Machine-learning estimates, not calculations

Compound, Functional, Remark, Work of separation W_sep [J m⁻²]
YPt3(110) [Pm-3m]/LaRh(010) [Cmcm] junction, estimated r2SCAN+rVV10, -, 3.7
MoB(001) [I4_1/amd]/V5Si3(100) [I4/mcm] junction, estimated r2SCAN+rVV10, -, 4.6
R32 Ni3S2(21-31) on Fm-3m Cu(111), estimated r2SCAN+rVV10, -, 1.8
Xe(111) [Fm-3m]/Ba5Nb4O15(0001) [P-3m1] junction, estimated r2SCAN+rVV10, -, 0.2
NbP(101) [I4_1md]/ZnTe(110) [F-43m] junction, estimated r2SCAN+rVV10, this method failed a lab check: work of separation, 1.4
Nb3Si2(100) [P4/mbm]/Re(0001) [P6_3/mmc] junction, estimated r2SCAN+rVV10, -, 4.3
SrSn2As2(0001) [R-3m]/Ir(100) [Fm-3m] junction, estimated r2SCAN+rVV10, -, 2.5
PrB6(111) [Pm-3m]/Zr3AlN(001) [Cmcm] junction, estimated r2SCAN+rVV10, -, 2.5
P4132 Nb3Al2C(100) on Pa-3 MgTe2(100), estimated r2SCAN+rVV10, this method failed a lab check: work of separation, 2
Ba2TiO4(001) [P2_1/c]/La2O2S(01-11) [P-3m1] junction, estimated r2SCAN+rVV10, -, 0.8
Co2Al9(101) [P2_1/c]/Cu2HgSiTe4(103) [I-42m] junction, estimated r2SCAN+rVV10, this method failed a lab check: work of separation, 1.7
P-3m1 CaMg2Sb2(0001) on R-3m TlErS2(0001), estimated r2SCAN+rVV10, -, 0.3
P63/mmc Zr(10-11) on P63/mmc Lu(10-10), estimated r2SCAN+rVV10, -, 3.1
Cu2GeTe3(010) [Imm2]/Pt(110) [Fm-3m] junction, estimated r2SCAN+rVV10, -, 2.5
LaSn3(111) [Pm-3m]/NdB6(111) [Pm-3m] junction, estimated r2SCAN+rVV10, -, 1.2
PbBrF(001) [P4/nmm]/Bi2Se3(0001) [R-3m] junction, estimated r2SCAN+rVV10, -, 0.2
In(101) on Ga-terminated 211 MAX-structured Ti2GaC(0001), estimated r2SCAN+rVV10, "this method has passed no lab check, and failed one on pairs that react", 1.5
W(110) on N-ended Ti3AlN(001) (antiperovskite structure), estimated r2SCAN+rVV10, "this method has passed no lab check, and failed one on pairs that react", 4.1
Pb(100) [Fm-3m]/HfSi2(001) [Cmcm] junction, estimated r2SCAN+rVV10, -, 1.3
Bi(0001) [R-3m]/YIr2(100) [Fd-3m] junction, estimated r2SCAN+rVV10, -, 1.6
Ni3Ge(111) [Pm-3m]/Mg(0001) [P6_3/mmc] junction, estimated r2SCAN+rVV10, -, 2.4
NdPt2(110) [Fd-3m]/La2Zr2O7(110) [Fd-3m] junction, estimated r2SCAN+rVV10, this method failed a lab check: work of separation, 1.3
SrNb4O6(001) [P4/mmm]/LiO(10-12) [P6_3/mmc] junction, estimated r2SCAN+rVV10, this method failed a lab check: work of separation, 1.5
PtSb(10-10) [P6_3/mmc]/LaScO3(100) [Pnma] junction, estimated r2SCAN+rVV10, this method failed a lab check: work of separation, 0.7
Y3Ge5(001) [Fdd2]/AlB2(10-11) [P6/mmm] junction, estimated r2SCAN+rVV10, -, 1.8
RbCl(110) [Fm-3m]/InS(100) [Pnnm] junction, estimated r2SCAN+rVV10, -, 0.2
RuGa2(010) [Fddd]/TeO3(0001) [R-3c] junction, estimated r2SCAN+rVV10, -, 3.3
P-3m1 TiSe2(0001) on P21 Te2O5(100), estimated r2SCAN+rVV10, this method failed a lab check: work of separation, 0.2
FeRh(110) [Pm-3m]/SrSn(001) [Cmcm] junction, estimated r2SCAN+rVV10, -, 1.9
PaAs2(001) [P4/nmm]/Cu2CdGeSe4(001) [I-42m] junction, estimated r2SCAN+rVV10, this method failed a lab check: work of separation, 1.2
BaNbO3(100) [Pm-3m]/Pd20Te7(01-12) [R-3] junction, estimated r2SCAN+rVV10, -, 2
TbZn(110) [Pm-3m]/TiSi2(111) [Fddd] junction, estimated r2SCAN+rVV10, -, 2.4